Surrogate-model predictions

| compound | system | theory | result |
|---|---|---|---|
| wurtzite ZnO | nearest-neighbour pair of the Na_Zn substitutional defect and one Sc atom in place of a host Zn atom | ML-estimated HSE06 | binding energy of the neutral pair 3.09 eV |
| bixbyite In2O3 | nearest-neighbor pair of Nb in place of one In atom and Ga in place of one In atom | ML-HSE06 | binding energy for all-neutral constituents 0.12 eV |
| diamond cubic Si | interstitial vanadium paired with a substitutional indium dopant | ML-HSE06 | complex binding energy for neutral defects (positive = bound) 1.54 eV |
| α-Al2O3 | Ta in place of one Al atom paired with an O atom at an interstitial site | ML-estimated HSE06 | equilibrium binding energy at mid-gap 2.92 eV |